Surrogate-model predictions

compound  symmetry  system  method  remark  result
4H-SiC  -  complex of C at a site normally held by Si and substitutional As on the C site at nearest-neighbour separation  ML-HSE06  -  fixed-charge binding energy (q = 0) 1.37 eV
HfO2  Pca21  nearest-neighbour pair of a vacancy on the Hf sublattice and the Al-on-Hf substitution  ML-predicted HSE06  -  binding energy for Al_Hf(0) + v_Hf(0) → Al_Hf–v_Hf(0) 1.16 eV
silicon  -  extra N atom between lattice sites and the Al_Si substitutional defect side by side  ML-HSE06  -  energy gain upon Al_Si(-1) + N_i(+1) → Al_Si–N_i(0) 1.15 eV
α-Al2O3  R-3c  Na-on-Al substitution directly beside the C_O substitutional defect  ML-predicted HSE06  -  neutral-state association energy 6.01 eV
A-La2O3  -  complex of Be occupying one La site and one Al atom in place of a host La atom at nearest-neighbour separation  ML-HSE06  shallow levels aren't counted  position of the -1/-3 level above the VBM 4.95 eV
C  Fd-3m  O migration by the interstitial mechanism, diamond-cubic, charge 0  estimated r2SCAN  -  hopping barrier for long-range diffusion 3.51 eV
alpha-quartz SiO2  -  Li_Si-F_i pair  estimated HSE06  shallow levels aren't counted  ε(+2/+1) − E_V 0.5 eV
monoclinic ZrO2  -  nearest-neighbour configuration of P occupying one Zr site and a single Zr vacancy  estimated HSE06  -  binding energy (positive if they attract) (P_Zr(+1) + v_Zr(-4) → P_Zr–v_Zr(-3)) 2.02 eV
β-Ga2O3  -  one Y atom in place of a host Ga atom and one Fe atom in place of a host Ga atom side by side  ML-predicted HSE06  shallow levels aren't counted  ε(0/-1) above the valence band maximum 3.74 eV
tungstenite (WS2)  P63/mmc  complex of Sc at a W site and an O atom at an interstitial site  ML-predicted HSE06  -  binding energy (positive if they attract) (Sc_W(-1) + O_i(0) + h⁺ → Sc_W–O_i(0)) 0.73 eV
ZnO  P63mc  mobile interstitial Bi in charge state +3, wurtzite  estimated r2SCAN  -  migration barrier 1.12 eV
zinc-blende Si0.5Ge0.5  -  complex formed by germanium-site vanadium and silicon-site gold, compositionally ordered alloy  ML-predicted hybrid DFT (HSE06)  -  pairing energy (positive means attraction) for EF at the VBM 0.63 eV
zinc-blende GaP  -  C at an interstitial site and F substituting for P on neighbouring sites  ML-predicted HSE06  -  binding energy when E_F lies at the conduction band's bottom 1.74 eV
HfZrO4  Pc  nitrogen atom occupying an oxygen site paired with zirconium at a hafnium site, an ordered alloy  ML-estimated HSE06  shallow levels aren't counted  +1/-1 ionization level above the VBM 1.92 eV
bixbyite In2O3  -  Ca on In's site next to a vacancy of O  estimated HSE06  shallow levels aren't counted  transition level above valence band (+2/+1) 0.07 eV
wurtzite GaN  P63mc  nearest-neighbor pair of Y in place of one Ga atom and Cd replacing a Ga atom  ML-estimated HSE06  -  stabilization energy of the pair in Cd_Ga(0) + Y_Ga(0) → Cd_Ga–Y_Ga(0) 0.04 eV